Q: What does ML-r2SCAN meta-GGA give for a neutral vacant nitrogen site (VN) in ScMn$_{3}$N$_{4}$ [Pm-3m, no. 221] (N-rich)?
A: The formation energy is 0.66 eV.

Q: What does ML-r2SCAN+U give for a neutral O vacancy in LiMn3O4 [Cmmm] (O-rich)?
A: The formation energy is 4.44 eV.